ML estimates for real and hypothetical materials (not calculations).

crystal & space group & functional & volume [Å³/atom] \\
\hline
FrRbNaSb & P$\bar{3}$m1 & ML-r²SCAN+rVV10 & 43 \\
ZnGa2GeN4 & Pmc21 & ML-r2SCAN meta-GGA & 11 \\